Surrogate-model predictions

Pa(101) (I4/mmm)/BaCu₄S₃(010) (Cmcm) interface / ML-r²SCAN+rVV10 (remark: this method failed a lab check: work of separation) / work of separation: 2 J/m²
MgAu(110) (Pm3̄m)/PtSb(101̄0) (P6₃/mmc) interface / ML-r²SCAN+rVV10 / work of separation: 1.3 J/m²
Ti(0001) (P6₃/mmc)/Pt(111) (Fm3̄m) interface / ML-r²SCAN+rVV10 / work of separation: 6.4 J/m²
Ga₂AsP(100) (P4̄m2) [zincblende (110)]/WS₂(0001) (P6₃/mmc) interface / ML-r²SCAN+rVV10 / work of separation: 0.3 J/m²
P42/mnm IrO2(110) on I-4 Ni3P(110) / ML-r²SCAN+rVV10 / work of separation: 2 J/m²
Cmcm TiSi2(001) on Fm-3m NaCl(100) / ML-r²SCAN+rVV10 (remark: this method failed a lab check: work of separation) / work of separation: 0.3 J/m²
BeS(100) (F4̄3m)/AlN(101̄0) (P6₃mc) interface / ML-r²SCAN+rVV10 / work of separation: 2.1 J/m²
Ba(110) on Sc-ended ScB2(0001) (aluminium diboride structure) / ML-r²SCAN+rVV10 (remark: this method has passed no lab check, and failed one on pairs that react) / work of separation: 1.4 J/m²